Output of a DFT surrogate for known or invented materials:

We ran ML-HSE06 + spin-orbit coupling on the junction between Al0.0625Ga0.9375As0.5625Sb0.4375 and GaP0.0625Sb0.9375, coherently strained to (001)-oriented InP (remark: this method failed a lab check) and found that its valence band offset ΔEv (positive if lower in GaP0.0625Sb0.9375) is -0.43 eV. We ran ML-DFT-HSE06 on the (111) surface of CuAl2O4 (Fd-3m) (from the bulk band edges) and found that its E_vac − E_VBM is 6.27 eV.